{"compound": "interface of BaxCa1−xZrO3 (x = 0.5) with LaxY1−xScO3 (x = 0.5) on a (001) La0.5Bi0.5In0.5Y0.5O3 substrate", "method": "an ML model of a dielectric-dependent hybrid with spin–orbit coupling", "remark": "this method failed a lab check", "valence band discontinuity ΔEv (positive if higher in Ba0.5Ca0.5ZrO3) [eV]": -0.53}
{"compound": "β-AlGaO3/β-Al0.75Ga1.25O3 on β-Al0.5Ga1.5O3(−201)", "method": "an ML model of a dielectric-dependent hybrid with spin–orbit coupling", "remark": "this method failed a lab check", "valence band discontinuity ΔEv (positive if higher in β-AlGaO3) [eV]": -0.07}
{"compound": "interface of β-AlxIn1−xGaO3 (x = 0.75) with β-(AlxGa1−x)2O3 (x = 0.375) on a (010) β-Al0.25Ga1.75O3 substrate", "method": "an ML model of a dielectric-dependent hybrid with spin–orbit coupling", "remark": "this method failed a lab check", "valence band discontinuity ΔEv (positive if higher in β-Al0.75In0.25GaO3) [eV]": 0.00}
{"compound": "interface of β-AlGaO3 with β-(AlxGa1−x)2O3 (x = 0.75) on a (001) β-Al0.5Ga1.5O3 substrate", "method": "an ML model of a dielectric-dependent hybrid with spin–orbit coupling", "remark": "this method failed a lab check", "valence band discontinuity ΔEv (positive if higher in β-AlGaO3) [eV]": 0.17}
{"compound": "β-Al1.5In0.5O3/β-Ga2O3 on β-Al0.75Ga1.25O3(001)", "method": "an ML model of a dielectric-dependent hybrid with spin–orbit coupling", "remark": "this method failed a lab check", "valence band discontinuity ΔEv (positive if higher in β-Al1.5In0.5O3) [eV]": -0.19}
{"compound": "Sr0.5Pb0.5Sn0.75Ti0.25O3/BaSn0.25Ti0.75O3 on PrScO3(001)", "method": "an ML model of a dielectric-dependent hybrid with spin–orbit coupling", "remark": "this method failed a lab check", "valence band discontinuity ΔEv (positive if higher in Sr0.5Pb0.5Sn0.75Ti0.25O3) [eV]": 0.64}
{"compound": "interface of NaNbO3 with KxAg1−xNbO3 (x = 0.5) on a (001) SrTiO3 substrate", "method": "an ML model of a dielectric-dependent hybrid with spin–orbit coupling", "remark": "this method failed a lab check", "valence band discontinuity ΔEv (positive if higher in NaNbO3) [eV]": -0.65}
{"compound": "interface of SrTiO3 with KxAg1−xNbO3 (x = 0.5) on a (001) LaLu0.75Y0.25O3 substrate", "method": "an ML model of a dielectric-dependent hybrid with spin–orbit coupling", "remark": "this method failed a lab check", "valence band discontinuity ΔEv (positive if higher in SrTiO3) [eV]": 0.02}
{"compound": "interface of LaScO3 with K0.5Na0.5Ta0.25Nb0.75O3 on a (001) K0.5Na0.5NbO3 substrate", "method": "an ML model of a dielectric-dependent hybrid with spin–orbit coupling", "remark": "this method failed a lab check", "valence band discontinuity ΔEv (positive if higher in LaScO3) [eV]": 0.01}
{"compound": "interface of LaxBi1−xInO3 (x = 0.5) with KTaxSb1−xO3 (x = 0.5) on a (001) SrZr0.5Hf0.5O3 substrate", "method": "an ML model of a dielectric-dependent hybrid with spin–orbit coupling", "remark": "this method failed a lab check", "valence band discontinuity ΔEv (positive if higher in La0.5Bi0.5InO3) [eV]": 0.84}
{"compound": "interface of β-(AlxGa1−x)2O3 (x = 0.75) with β-Ga2O3 on a (010) β-Ga2O3 substrate", "method": "an ML model of a dielectric-dependent hybrid with spin–orbit coupling", "remark": "this method failed a lab check", "valence band discontinuity ΔEv (positive if higher in β-Al1.5Ga0.5O3) [eV]": -0.12}
{"compound": "interface of β-Ga2O3 with β-Al0.75In0.5Ga0.75O3 on a (010) β-Al0.5In0.25Ga1.25O3 substrate", "method": "an ML model of a dielectric-dependent hybrid with spin–orbit coupling", "remark": "this method failed a lab check", "valence band discontinuity ΔEv (positive if higher in β-Ga2O3) [eV]": -0.04}
{"compound": "interface of PbZrO3 with SrHfxTi1−xO3 (x = 0.75) on a (001) SrTiO3 substrate", "method": "an ML model of a dielectric-dependent hybrid with spin–orbit coupling", "remark": "this method failed a lab check", "valence band discontinuity ΔEv (positive if higher in PbZrO3) [eV]": 1.26}
{"compound": "interface of SrSnO3 with BaxPb1−xZrO3 (x = 0.5) on a (001) BaSnO3 substrate", "method": "an ML model of a dielectric-dependent hybrid with spin–orbit coupling", "remark": "this method failed a lab check", "valence band discontinuity ΔEv (positive if higher in SrSnO3) [eV]": -1.05}
{"compound": "interface of SrZrO3 with LaAlxSc1−xO3 (x = 0.25) on a (001) LaScO3 substrate", "method": "an ML model of a dielectric-dependent hybrid with spin–orbit coupling", "remark": "this method failed a lab check", "valence band discontinuity ΔEv (positive if higher in SrZrO3) [eV]": -0.57}
{"compound": "interface of AgTaO3 with LaAlO3 on a (001) NdGaO3 substrate", "method": "an ML model of a dielectric-dependent hybrid with spin–orbit coupling", "remark": "this method failed a lab check", "valence band discontinuity ΔEv (positive if higher in AgTaO3) [eV]": 0.73}